Machine-learning estimates, not calculations

With ML-r2SCAN+rVV10, we obtain for HoHg(100) [Pm-3m]/Nb3Sn(100) [Pm-3n] an interface separation energy of 3.2 J/m^2. With ML-r2SCAN+rVV10, we obtain for Ni(100) [Fm-3m]/IrGe4(10-10) [P3121] an interface separation energy of 3.6 J/m^2. With ML-r2SCAN+rVV10, we obtain for Im-3m Li(110) on I4/mcm Hf2Si(001) an interface separation energy of 2 J/m^2. Calculations on Im-3m Nb(110) on P-421m BaS3(101) with ML-r2SCAN+rVV10 (remark: this method failed a lab check: work of separation) yield an interface separation energy of 3.3 J/m^2. With ML-r2SCAN+rVV10, we obtain for Co2FeAl(110) [Fm-3m]/CuGaSe2(110) [I-42d] (remark: this method failed a lab check: work of separation) an interface separation energy of 1.8 J/m^2. With ML-r2SCAN+rVV10, we obtain for TiRu(111) [Pm-3m]/Si3N4(10-10) [P63/m] (remark: this method failed a lab check: work of separation) an interface separation energy of 3.5 J/m^2. Calculations on ZrO2(111) [P21/c]/CaZnF4(112) [I41/a] with ML-r2SCAN+rVV10 yield an interface separation energy of 1.3 J/m^2. Calculations on Zn(10-10) [P63/mmc]/Ca2Si(001) [Pnma] with ML-r2SCAN+rVV10 (remark: this method failed a lab check: work of separation) yield an interface separation energy of 1.4 J/m^2. Calculations on HfIr3(110) [Pm-3m]/Sr2Ru3O10(10-1) [C2/m] with ML-r2SCAN+rVV10 yield an interface separation energy of 4.3 J/m^2. With ML-r2SCAN+rVV10, we obtain for YRh2(110) [Fd-3m]/YSi(001) [Cmcm] an interface separation energy of 3.1 J/m^2. With ML-r2SCAN+rVV10, we obtain for FeNi(001) [P4/mmm]/NiTe2(0001) [P-3m1] an interface separation energy of 1.9 J/m^2. Calculations on MgTe2(100) [Pa-3]/LiOH(001) [P4/nmm] with ML-r2SCAN+rVV10 yield an interface separation energy of 0.2 J/m^2. Calculations on BaNbO3(111) [Pm-3m]/Ru(0001) [P63/mmc] with ML-r2SCAN+rVV10 yield an interface separation energy of 3.6 J/m^2. Calculations on CaO(100) [Fm-3m]/BaMg2Bi2(10-11) [P-3m1] with ML-r2SCAN+rVV10 yield an interface separation energy of 0.5 J/m^2. With ML-r2SCAN+rVV10, we obtain for YZn(110) [Pm-3m]/Mo(110) [Im-3m] an interface separation energy of 3.4 J/m^2. With ML-r2SCAN+rVV10, we obtain for Pmmn TaNi3(100) on Pmmn Cu3Al(100) an interface separation energy of 4.5 J/m^2. Calculations on Mg(0001) [P63/mmc]/LaFeO3(100) [Pnma] with ML-r2SCAN+rVV10 (remark: this method failed a lab check: work of separation) yield an interface separation energy of 1.3 J/m^2. Calculations on Sc2C(01-11) [P-3m1]/FeSn(20-21) [P6/mmm] with ML-r2SCAN+rVV10 yield an interface separation energy of 2.2 J/m^2. With ML-r2SCAN+rVV10, we obtain for Al(100) [Fm-3m]/AgAlS2(101) [I-42d] (remark: this method failed a lab check: work of separation) an interface separation energy of 1.3 J/m^2. With ML-r2SCAN+rVV10, we obtain for ScNiBi(110) [F-43m]/CaF2(110) [Fm-3m] an interface separation energy of 0.8 J/m^2. Calculations on P63/mmc Ta4AlC3(0001) on I4/mmm Hf3Te2(001) with ML-r2SCAN+rVV10 yield an interface separation energy of 1.6 J/m^2. Calculations on I4/mmm NbGa3(101) on P-31m Ta2N(11-2-1) with ML-r2SCAN+rVV10 yield an interface separation energy of 3.6 J/m^2. Calculations on YH2(111) [Fm-3m]/YNi2(111) [Fd-3m] with ML-r2SCAN+rVV10 yield an interface separation energy of 2 J/m^2. With ML-r2SCAN+rVV10, we obtain for V(110) on a Ga2O3(010) (β-gallia structure) substrate (remark: this method failed a lab check: a work of adhesion's change between two substrates) a work of interfacial separation per unit area of 3.9 J/m^2.